Surrogate-model predictions

diamond (C), defect pair of a substitutional nickel dopant and a substitutional phosphorus dopant; estimated hybrid DFT (HSE06) (remark: shallow levels aren't counted); E(1+/0) - E_VBM 1.27 eV
monoclinic HfO2 (P21/c), N on O's site next to interstitial Co; surrogate hybrid DFT (HSE06); binding energy (neutral defects, isolated defects minus complex) 3.14 eV
ZrSiO4 (I41/amd), Na on Zr's site next to interstitial N; surrogate hybrid DFT (HSE06); binding energy (Fermi level at the valence band maximum, isolated defects minus complex) 2.01 eV
GaN, defect pair of an iron-on-gallium substitution and interstitial gallium; ML-predicted hybrid DFT (HSE06); binding energy (Fe_Ga′ + Ga_i• ⇌ (Fe_Ga–Ga_i)×, isolated defects minus complex) 1.95 eV
zinc-blende SiGe (F-43m), Al on Ge's site next to Au on Si's site, an ordered alloy; estimated hybrid DFT (HSE06) (remark: shallow levels aren't counted); E(1-/2-) - E_VBM 0.72 eV
ZnO, defect pair of an indium-on-zinc substitution and a manganese-on-zinc substitution; ML-hybrid DFT (HSE06); binding energy (In_Zn• + Mn_Zn• ⇌ (In_Zn–Mn_Zn)••, isolated defects minus complex) -0.38 eV
β-Si3N4 (P6_3/m), interstitial carbon diffusion, q=0; surrogate DFT (r2SCAN); migration barrier 1.1 eV
ZrHfO4 (Pc), defect pair of a copper-on-hafnium substitution and nitrogen at an interstitial site, long-range-ordered alloy; ML-estimated hybrid DFT (HSE06); binding energy (Cu_Hf′ + N_i••• ⇌ (Cu_Hf–N_i)••, isolated defects minus complex) 2.64 eV
SiC (P63mc), Na migration by the vacancy mechanism, 4H, on Si's site, paired with a vacancy of Si, charge -1; surrogate DFT (r2SCAN); migration barrier 4.3 eV
GaP, defect pair of an iron-on-gallium substitution and a germanium-on-gallium substitution; surrogate hybrid DFT (HSE06); binding energy (Fe_Ga′ + Ge_Ga• ⇌ (Fe_Ga–Ge_Ga)×, isolated defects minus complex) 0.39 eV
Si, defect pair of a substitutional aluminum dopant and a substitutional gold dopant; ML-estimated hybrid DFT (HSE06) (remark: shallow levels aren't counted); E(1+/0) - E_VBM 0.13 eV
bixbyite In2O3 (Ia-3), defect pair of a molybdenum-on-indium substitution and a sulfur-on-oxygen substitution; ML-hybrid DFT (HSE06); binding energy (Mo_In• + S_O× ⇌ (Mo_In–S_O)•, isolated defects minus complex) 0.27 eV